Sc4SbSe2Te in P2/m was studied in ML-r2SCAN meta-GGA, where its elastic modulus c66 equals 47.8 GPa.
Sc2Ag3Si2 in C2/c was studied in ML-r2SCAN meta-GGA, where its elastic modulus c66 equals 55.3 GPa.